{"formula": "Ag₂₁Al₅Sr₃", "sg": "I4/mmm, tetragonal", "xc": "ML-r2SCAN", "interband part of Im ε(ω) at a photon energy of 0.5 eV": 137}
{"formula": "Zr₃HfN", "sg": "Cm, monoclinic", "xc": "ML-r2SCAN", "interband part of Im ε(ω) at a photon energy of 0.5 eV": 59}
{"formula": "SrRuAl3", "sg": "Pnma", "xc": "ML-r2SCAN", "interband part of Im ε(ω) at a photon energy of 0.5 eV": 42}
{"formula": "GaRh₅Ti", "sg": "P4/mmm, tetragonal", "xc": "ML-r2SCAN", "interband part of Im ε(ω) at a photon energy of 0.5 eV": 88}
{"formula": "SnPt₄Ca₂Si₃", "sg": "P-4m2, tetragonal", "xc": "ML-r2SCAN", "interband part of Im ε(ω) at a photon energy of 0.5 eV": 67}
{"formula": "Mo₆NbMg₆La₁₈O₁₄", "sg": "R-3m, rhombohedral", "xc": "ML-r2SCAN+rVV10", "interband part of Im ε(ω) at a photon energy of 0.5 eV": 37}
{"formula": "VHfP", "sg": "Pnma, orthorhombic", "xc": "ML-r2SCAN", "interband part of Im ε(ω) at a photon energy of 0.5 eV": 63}
{"formula": "Ag₈OF₆", "sg": "R-3, rhombohedral", "xc": "ML-r2SCAN", "interband part of Im ε(ω) at a photon energy of 0.5 eV": 2.0}
{"formula": "AlLaSr₂", "sg": "P4mm, tetragonal", "xc": "ML-r2SCAN", "interband part of Im ε(ω) at a photon energy of 0.5 eV": 53}
{"formula": "I₅RuPt₄", "sg": "P4/mmm, tetragonal", "xc": "ML-r2SCAN", "interband part of Im ε(ω) at a photon energy of 0.5 eV": 10}
{"formula": "Fe₅S", "sg": "P-62m, hexagonal", "xc": "ML-r2SCAN", "interband part of Im ε(ω) at a photon energy of 0.5 eV": 60}
{"formula": "La6Hf4Ga6Ni13Ir11", "sg": "Pmm2", "xc": "ML-r2SCAN", "interband part of Im ε(ω) at a photon energy of 0.5 eV": 67}
{"formula": "Ru₂CaBaGe₂", "sg": "P4mm, tetragonal", "xc": "ML-r2SCAN", "interband part of Im ε(ω) at a photon energy of 0.5 eV": 18}
{"formula": "BaCu₉NiGeAu₁₄", "sg": "Cmc2₁, orthorhombic", "xc": "ML-r2SCAN", "interband part of Im ε(ω) at a photon energy of 0.5 eV": 123}
{"formula": "Ta₁₁Hf", "sg": "Cmmm, orthorhombic", "xc": "ML-r2SCAN", "interband part of Im ε(ω) at a photon energy of 0.5 eV": 70}
{"formula": "Ga₁₂Ge₃Pd", "sg": "Pmmn, orthorhombic", "xc": "ML-r2SCAN", "interband part of Im ε(ω) at a photon energy of 0.5 eV": 126}